Estimated by a model fitted to DFT

{"compound": "beta-Si3N4", "space_group": "P63/m", "system": "Sr on Si's site next to Sr on Si's site", "method": "ML-predicted HSE06", "E_bind for Sr_Si^{2-} + Sr_Si^{2-} → (Sr_Si–Sr_Si)^{4-} (energy released on pairing) [eV]": -1.29}
{"compound": "α-quartz GeO2", "space_group": "P3121", "system": "Al on Ge's site next to Ti on Ge's site", "method": "estimated HSE06", "remark": "shallow levels aren't counted", "charge-state transition level (0/−) under the CBM [eV]": 3.77}
{"compound": "tetragonal SrTiO3", "space_group": "I4/mcm", "system": "Mg on Sr's site next to Mo on Ti's site", "method": "ML-predicted HSE06", "E_bind for Fermi level at the host's own trapped hole's level (energy released on pairing) [eV]": 0.06}
{"compound": "hexagonal boron nitride", "system": "K_B–Ga_B pair", "method": "surrogate HSE06", "E_bind for Ga_B^{0} + K_B^{0} → (Ga_B–K_B)^{0} (energy released on pairing) [eV]": 1.1}
{"compound": "2H-tungsten(IV) selenide", "space_group": "P63/mmc", "system": "Mo_W–Cu_W pair", "method": "ML-HSE06", "E_bind for Cu_W^{+} + Mo_W^{0} → (Cu_W–Mo_W)^{+} (energy released on pairing) [eV]": -0.04}
{"compound": "anatase titanium(IV) oxide", "space_group": "I41/amd", "system": "N_i–F_O pair", "method": "ML-estimated HSE06", "remark": "shallow levels aren't counted", "charge-state transition level (2+/+) under the CBM [eV]": 1.42}
{"compound": "diamond cubic elemental silicon", "space_group": "Fd-3m", "system": "F_i–Cu_i pair", "method": "ML-estimated HSE06", "E_bind for neutral defects (energy released on pairing) [eV]": 1.43}
{"compound": "hexagonal lanthanum sesquioxide", "system": "migration of the Re_La–V_La pair, -3 charge state", "method": "ML-HSE06", "migration barrier [eV]": 1.95}
{"compound": "wurtzite ZnO", "space_group": "P63mc", "system": "C on O's site next to interstitial F", "method": "ML-HSE06", "E_bind for C_O^{4+} + F_i^{+} → (C_O–F_i)^{5+} (energy released on pairing) [eV]": 3.47}
{"compound": "4H-carborundum", "system": "S_C–La_Si pair", "method": "ML-HSE06", "remark": "shallow levels aren't counted", "charge-state transition level (+/0) referenced to the VBM [eV]": 3.01}
{"compound": "hafnium(IV) silicate (HfSiO4)", "space_group": "I41/amd", "system": "Y_Si–La_Si pair", "method": "ML-HSE06", "E_bind for E_F at the VBM (energy released on pairing) [eV]": 0.01}
{"compound": "beta-gallium sesquioxide", "system": "Mo_Ga–Cl_O pair", "method": "surrogate HSE06", "remark": "shallow levels aren't counted", "charge-state transition level (4+/3+) under the CBM [eV]": 3.16}
{"compound": "zinc-blende boron monoarsenide", "system": "diffusion of interstitial Re, neutral", "method": "ML-predicted HSE06", "migration barrier [eV]": 2.09}
{"compound": "periclase (magnesium monoxide)", "system": "Zn_Mg–Li_Mg pair", "method": "ML-HSE06", "E_bind for neutral defects (energy released on pairing) [eV]": 1.14}
{"compound": "alpha-Al2O3", "space_group": "R-3c", "system": "Ca on Al's site next to Li on Al's site", "method": "ML-estimated HSE06", "E_bind for Ca_Al^{-} + Li_Al^{-} → (Ca_Al–Li_Al)^{2-} (energy released on pairing) [eV]": 0.25}
{"compound": "wurtzite gallium mononitride", "system": "Fe_i–C_N pair", "method": "estimated HSE06", "E_bind for neutral defects (energy released on pairing) [eV]": 2.83}